BaV/a-ZrO2 interface
functional: ML-DFT-r2SCAN
remark: a learned potential made the glass; this method failed a lab check
effective work function of the metal on the dielectric: 3.54 eV

LaSr/a-Al2O3 interface
functional: ML-DFT-r2SCAN
remark: a learned potential made the glass; this method failed a lab check
effective work function of the metal on the dielectric: 3.30 eV